Formula, Symmetry, System, Functional, Remark, Result
RbHf4P2N9, "P-1, #2", (001) surface plane, ML-r²SCAN, -, ionisation energy 2.8 eV
"film of crystalline TiVN2 on HfO2, interfacial oxygen 7 nm⁻²", -, -, ML-r²SCAN, a learned potential made the glass, work of separation with slabs frozen at the interface geometry 4.1 J/m2
Ir-Ga compound Ir2Ga5, "C2/c, #15", (20-1) surface plane, ML-RPBE, -, ΔE_ads(CO) at the RPBE level -1.5 eV
Zn4Be3Si3O13, P-43n, -, ML-r2SCANh, -, ΔH_f -2.6 eV/atom
calcium zinc tin nitride CaZnSnN2, "P4/nmm, #129", -, ML-r²SCAN, -, incompressibility 88 GPa
ZnO(10-10)/LaPt5 interface, -, -, ML-r2SCAN with HSE06 band edges, this method failed a lab check, n-SBH 0.0 eV
scandium disilicide, "P6/mmm, #191", -, ML-r²SCAN, -, bulk resistivity at room temperature 15 μΩ-cm
Y2Rh2Mg3, C2/m, (100) surface, ML-r²SCAN, -, work function φ 3.1 eV
bilayer Li2Ge(OH)6, -, -, ML-r2SCAN+rVV10, this method failed a lab check, reversible work of separation per unit interface area 0.46 J/m2
double-layer Cu2As4Se3Cl2, -, -, ML-r2SCAN+rVV10, this method failed a lab check, reversible work of separation per unit interface area 0.33 J/m2
cubic ZnS(110) deposited on cubic Si(111), -, -, ML-r2SCAN+rVV10 with HSE06 band edges, -, valence band offset ΔE_v (positive if lower in Si) -1.8 eV
Zr6CN2, C2/m, (10-1) surface, ML-r²SCAN, -, work function φ 3.4 eV
copper palladium platinum oxide CuPdPt2O6, "Cmmm, #65", -, ML-r2SCAN+U, without LO-TO splitting, ω_max(Γ) 718 1/cm
rubidium mercury oxide RbHgO3, "Pm-3m, #221", -, ML-r²SCAN, -, Drude plasma energy ħΩ_p 4.1 eV
Ti2GeSi2Te, "P4mm, #99", (221) surface plane, ML-r²SCAN, -, γ_surf 1.0 J/m2
Ni-Pd-Cu compound NiPd6Cu5, "P-1, #2", -, ML-r²SCAN, -, incompressibility 174 GPa
Ru in the Ti matrix (T = 750 K), -, -, ML-r²SCAN, -, free energy of solute segregation to grain boundaries -0.5 eV
Ta-V-Ga-Pt compound Ta7VGa2Pt14, "C2/m, #12", (100) surface plane, ML-r²SCAN, -, γ_surf 2.0 J/m2
Sr2Mg2Po3S, "R-3m, #166", -, ML-r2SCAN and r2SCAN+rVV10, -, clamped-ion dielectric permittivity ε(∞) 6.8
non-crystalline SbTeSe (atomic ratio Sb:Te:Se = 23:8:69), -, -, ML-r2SCAN with HSE06's shift, a learned potential made the glass; this method failed a lab check, estimated optical gap E_opt from Tauc extrapolation 1.1 eV
R-3m Cs2O(0001) on Fm-3m PbTe(111), -, -, ML-r2SCAN+rVV10, this method failed a lab check, work of separation (WoS) 0.4 J/m2
cubic CdS(110) deposited on tetragonal ZnGeP2(100), -, -, ML-r2SCAN+rVV10 with HSE06 band edges, -, valence band offset ΔE_v (positive if lower in ZnGeP2) -1.0 eV
gallium telluride Ga3Te2, "R32, #155", (01-12) surface plane, ML-r²SCAN, -, γ_surf 0.3 J/m2
Nb-Cu compound Nb4Cu, "C2/m, #12", -, ML-r²SCAN, -, Drude plasma energy ħΩ_p 4.9 eV
Mn-Fe-Sn-Hg compound Mn2Fe2Sn5Hg3, "Cc, #9", -, ML-r²SCAN, -, ΔH_f 0.1 eV/atom
"Hg0.3125Mg0.6875Se0.1875Te0.8125/MgTe heterostructure, pseudomorphic on CdSe0.375Te0.625(001)", -, -, ML-HSE06 with spin–orbit coupling, this method failed a lab check, conduction band offset ΔE_c (positive if lower in Hg0.3125Mg0.6875Se0.1875Te0.8125) 1.1 eV
BaCuO2, P3121, -, ML-HSE06, -, estimated VBM–CBM gap 2.6 eV
"tetragonal ZnSnP2(110) deposited on orthorhombic AgCuS(010), fit 2", -, -, ML-r2SCAN+rVV10 with HSE06 band edges, -, valence band offset ΔE_v (positive if lower in AgCuS) -0.2 eV
praseodymium cobalt oxide Pr6CoO12, "R-3, #148", -, "ML-r2SCAN+rVV10, without spin-orbit coupling, averaged at 300 K, over all directions", -, direction-averaged hole mass 5 m₀
"In0.1875Al0.75Ga0.0625As/ZnTe0.625S0.375 heterostructure, pseudomorphic on InP(110)", -, -, ML-HSE06 with spin–orbit coupling, this method failed a lab check, valence band offset ΔE_v (positive if lower in ZnS0.375Te0.625) 0.1 eV
actinium molybdenum oxide Ac2Mo2O9, "P31m, #157", "Ac vacancy (V_Ac) diffusion, ion charge: 3, path: the easiest", ML-HSE06 on a learned potential's paths, -, migration energy barrier 2.1 eV
non-crystalline Hf3Te2, -, -, ML-r2SCAN with HSE06's shift, a learned potential made the glass; this method failed a lab check, estimated optical gap E_opt from Tauc extrapolation 2.2 eV